Rough figures, taken from calculations and perturbed at random.

The approximate DFT-r2SCAN data give the segregation energy E_seg from the GaN interior for beryllium substituted for gallium or indium at the interface between In0.25Ga0.75N and the GaN(0001) substrate (2.85×10¹⁴ per cm²) as about -0.2 eV.
With the approximate DFT-r2SCAN functional, the segregation energy E_seg from the In0.5Ga0.5P interior for bismuth substituted for phosphorus at the interface of In0.5Al0.5P grown on In0.5Ga0.5P(001) (1.55×10¹⁴ per cm²) works out to about -0.1 eV.
Note on Al in place of Ga or In at the interface of In0.25Ga0.75As on GaAs(001) (0.78×10¹⁴ per cm²): segregation energy E_seg from the GaAs interior with approximate DFT-r2SCAN is about -0.06 eV.
Question: For Be in place of Ge or Si at the interface of Si0.75Ge0.25 on Si(001) (1.69×10¹⁴ per cm²) (remark: the alloy is an ordered stand-in), what is the solute segregation energy ΔE_seg referenced to a bulk-like site in Si in approximate DFT-HSE06? Answer: about -0.3 eV.
The short answer is that the approximate DFT-r2SCAN segregation energy E_seg from the Si0.75Ge0.25 interior for Te in place of Ge or Si at the interface of Si0.75Ge0.25 on Si(001) (1.69×10¹⁴ per cm²) (remark: the alloy is an ordered stand-in) is 0.0 eV.
